Machine-learning estimates, not calculations

Compound	Theory	Remark	Result
Cmcm CaSO4(100) on R-3m B6P(0001)	estimated r2SCAN+rVV10	-	interface separation energy 0.88 J/m²
V(110) on RuB2(210) (ruthenium diboride structure)	estimated r2SCAN+rVV10	this method has passed no lab check, and failed one on pairs that react	work of interfacial separation per unit area 5.3 J/m²
Pm-3n Nb3Pt (100) deposited on I41/a SrMoO4 (101)	estimated r2SCAN+rVV10	this method failed a lab check: work of separation	interface separation energy 1.27 J/m²
I-42m Cu2HgSiTe4 (110) deposited on F-43m BeS (110)	estimated r2SCAN+rVV10	-	interface separation energy 0.36 J/m²
Ni (111) on VC (110) (rock salt type)	estimated r2SCAN+rVV10	this method has passed no lab check, and failed one on pairs that react	work of interfacial separation per unit area 4.79 J/m²
Fddd TiSi2 (001) deposited on Pnma PdSi (101)	estimated r2SCAN+rVV10	-	interface separation energy 2.81 J/m²
Fm-3m Mg2Sn (110) deposited on Fm-3m KI (110)	estimated r2SCAN+rVV10	-	interface separation energy 0.47 J/m²
P4132 Mo3Al2C(110) on F-43m GaP(110)	estimated r2SCAN+rVV10	this method failed a lab check: work of separation	interface separation energy 2.23 J/m²